Estimated by a model fitted to DFT

crystal & theory & remark & result \\
\hline
W(110) (Im$\bar{3}$m)/cubic NaBr(100) & ML-predicted r2SCAN+rVV10 & this method failed a lab check: work of separation & work of interfacial separation 0.38 J m⁻² \\
hexagonal V$_{2}$AlC(0001)/orthorhombic FeAl$_{3}$Si$_{2}$(001) & ML-predicted r2SCAN+rVV10 & - & work of interfacial separation 4.16 J m⁻² \\
hexagonal WC(10$\bar{1}$0)/monoclinic NbSb$_{2}$(20$\bar{1}$) & ML-predicted r2SCAN+rVV10 & - & work of interfacial separation 2.01 J m⁻² \\
hexagonal BaAg$_{5}$(11$\bar{2}$1)/hexagonal Tm(0001) & ML-predicted r2SCAN+rVV10 & - & work of interfacial separation 2.26 J m⁻² \\
tetragonal RuO$_{2}$(110)/cubic TiC(100) & ML-predicted r2SCAN+rVV10 & - & work of interfacial separation 2.66 J m⁻² \\
Fm-3m Ag(110) on P-4m2 Si3Ge(210) [diamond structure (310)] & ML-predicted r2SCAN+rVV10 & this method failed a lab check: work of separation & work of interfacial separation 1.86 J m⁻² \\
orthorhombic Ba$_{2}$In$_{2}$O$_{5}$(100)/tetragonal Sr$_{2}$TiO$_{4}$(001) & ML-predicted r2SCAN+rVV10 & - & work of interfacial separation 1.45 J m⁻² \\
tetragonal NbAs(001)/orthorhombic ZnO$_{2}$H$_{2}$(101) & ML-predicted r2SCAN+rVV10 & this method failed a lab check: work of separation & work of interfacial separation 1.62 J m⁻² \\
hexagonal MgTe(11$\bar{2}$0)/cubic GaP(100) & ML-predicted r2SCAN+rVV10 & - & work of interfacial separation 0.97 J m⁻² \\
tetragonal TaNi$_{2}$(001)/orthorhombic Cu$_{2}$SnTe$_{3}$(101) & ML-predicted r2SCAN+rVV10 & - & work of interfacial separation 2.51 J m⁻² \\
cubic SrO(100)/tetragonal Ba$_{2}$ZrS$_{4}$(001) & ML-predicted r2SCAN+rVV10 & - & work of interfacial separation 0.67 J m⁻² \\
hexagonal Zr(10$\bar{1}$0)/orthorhombic ZnSiN$_{2}$(010) & ML-predicted r2SCAN+rVV10 & this method failed a lab check: work of separation & work of interfacial separation 3.34 J m⁻² \\
orthorhombic Mo$_{2}$C(010)/trigonal Rb$_{2}$PtC$_{2}$(11$\bar{2}$0) & ML-predicted r2SCAN+rVV10 & this method failed a lab check: work of separation & work of interfacial separation 1.6 J m⁻² \\
tetragonal TaMoN(001)/cubic Co$_{2}$MnAl(100) & ML-predicted r2SCAN+rVV10 & - & work of interfacial separation 2.92 J m⁻² \\
I41/amd In2S3(001) on P-43m Cu3VS4(100) & ML-predicted r2SCAN+rVV10 & - & work of interfacial separation 0.85 J m⁻² \\
ZrC(001) covered by Ag(001) & ML-predicted r2SCAN+rVV10 & this method has passed no lab check, and failed one on pairs that react & work of separation (WoS) 1.53 J m⁻² \\